# Values estimated by a neural network for possibly hypothetical materials (not simulated directly)

When Ti5Sn3 on GaN(000-1) is calculated with ML-r2SCAN with HSE06 band edges (remark: this method failed a lab check), the Schottky barrier to the valence band is 2.47 eV.
We ran ML-r2SCAN with HSE06 band edges on the MgCu2/AlAs(110) interface (remark: this method failed a lab check) and found that its Schottky barrier to the valence band is 1.14 eV.
When the Cr3Si/F-terminated diamond(001) interface is calculated with ML-r2SCAN with HSE06 band edges (remark: this method failed a lab check), the Schottky barrier to the valence band is 4.18 eV.
When the NbPt2/GaN(000-1) interface is calculated with ML-r2SCAN with HSE06 band edges (remark: this method failed a lab check), the Schottky barrier to the valence band is 2.00 eV.
We ran ML-r2SCAN with HSE06 band edges on the La2Ni3/CdTe(110) interface (remark: this method failed a lab check) and found that its Schottky barrier to the valence band is 1.42 eV.
We ran ML-r2SCAN with HSE06 band edges on the CuAl2/ZnO(0001) interface (remark: this method failed a lab check) and found that its Schottky barrier to the valence band is 3.19 eV.
When the Cu2Sb/3C-SiC(110) interface is calculated with ML-r2SCAN with HSE06 band edges (remark: this method failed a lab check), the Schottky barrier to the valence band is 1.59 eV.
When TaIr3 on 6H-SiC(0001) is calculated with ML-r2SCAN with HSE06 band edges (remark: this method failed a lab check), the Schottky barrier to the valence band is 1.38 eV.
When the Pd/3C-SiC(001) interface is calculated with ML-r2SCAN with HSE06 band edges (remark: this method failed a lab check), the Schottky barrier to the valence band is 1.53 eV.
When Gd on GaN(10-10) is calculated with ML-r2SCAN with HSE06 band edges (remark: this method failed a lab check; 4f levels left out), the Schottky barrier to the valence band is 2.46 eV.
When Sc2Sb on GaAs(001) is calculated with ML-r2SCAN with HSE06 band edges (remark: this method failed a lab check), the Schottky barrier to the valence band is 0.86 eV.
When Au2Ga on AlGaN2(000-1) is calculated with ML-r2SCAN with HSE06 band edges (remark: this method failed a lab check), the Schottky barrier to the valence band is 1.86 eV.
When the Au2Ga/ZnS(001) interface is calculated with ML-r2SCAN with HSE06 band edges (remark: this method failed a lab check), the Schottky barrier to the valence band is 1.81 eV.
When the Fe2B/Si(001) interface, with segregated Se is calculated with ML-r2SCAN with HSE06 band edges (remark: this method failed a lab check), the Schottky barrier to the valence band is 0.74 eV.
When the ZrSi2/GaN(000-1) interface is calculated with ML-r2SCAN with HSE06 band edges (remark: this method failed a lab check), the Schottky barrier to the valence band is 2.62 eV.
When the HfMo2/Si(111) interface, with segregated Ti is calculated with ML-r2SCAN with HSE06 band edges (remark: this method failed a lab check), the Schottky barrier to the valence band is 0.74 eV.
When the MgLa/Ge(111) interface is calculated with ML-r2SCAN with HSE06 band edges (remark: this method failed a lab check), the Schottky barrier to the valence band is 0.20 eV.
When ErBi on Si(110) is calculated with ML-r2SCAN with HSE06 band edges (remark: this method failed a lab check; 4f levels left out), the Schottky barrier to the valence band is 0.63 eV.
When the NbB/CdZnTe2(110) interface is calculated with ML-r2SCAN with HSE06 band edges (remark: this method failed a lab check), the Schottky barrier to the valence band is 0.99 eV.
When the Ti3Pd5/ZnO(0001) interface is calculated with ML-r2SCAN with HSE06 band edges (remark: this method failed a lab check), the Schottky barrier to the valence band is 3.20 eV.
We ran ML-r2SCAN with HSE06 band edges on the Ca/AlN(0001) interface (remark: this method failed a lab check) and found that its Schottky barrier to the valence band is 3.44 eV.
We ran ML-r2SCAN with HSE06 band edges on the ScB12/AlGaN2(000-1) interface (remark: this method failed a lab check) and found that its Schottky barrier to the valence band is 3.34 eV.
We ran ML-r2SCAN with HSE06 band edges on the ZrGe2/H-terminated diamond(110) interface (remark: this method failed a lab check) and found that its Schottky barrier to the valence band is 0.54 eV.
When the IrTe2/Ge(001) interface is calculated with ML-r2SCAN with HSE06 band edges (remark: this method failed a lab check), the Schottky barrier to the valence band is 0.02 eV.
When the TaPt3/N-terminated diamond(001) interface is calculated with ML-r2SCAN with HSE06 band edges (remark: this method failed a lab check), the Schottky barrier to the valence band is 2.00 eV.
We ran ML-r2SCAN with HSE06 band edges on the TaNi2Ga/BeTe(001) interface (remark: this method failed a lab check) and found that its Schottky barrier to the valence band is 0.55 eV.
When the Nb3Rh/GaN(0001) interface is calculated with ML-r2SCAN with HSE06 band edges (remark: this method failed a lab check), the Schottky barrier to the valence band is 2.50 eV.
We ran ML-r2SCAN with HSE06 band edges on the AuCu3/Ga2AsSb(110) interface (remark: this method failed a lab check) and found that its Schottky barrier to the valence band is 0.22 eV.
We ran ML-r2SCAN with HSE06 band edges on the ScIr2/SiGe(110) interface (remark: this method failed a lab check) and found that its Schottky barrier to the valence band is 0.37 eV.
We ran ML-r2SCAN with HSE06 band edges on the ReSi/AlN(0001) interface (remark: this method failed a lab check) and found that its Schottky barrier to the valence band is 3.20 eV.
We ran ML-r2SCAN with HSE06 band edges on the NbNi3/3C-SiC(001) interface (remark: this method failed a lab check) and found that its Schottky barrier to the valence band is 1.52 eV.
When the NiBi2/AlN(10-10) interface is calculated with ML-r2SCAN with HSE06 band edges (remark: this method failed a lab check), the Schottky barrier to the valence band is 2.83 eV.